1. ThSb3 (Pm-3m): ML-r²SCAN ⟨ω_ph⟩ 85 1/cm
2. LaY₃Bi₆S₁₅O₆ (I222): ML-r²SCAN Poisson's ratio 0.302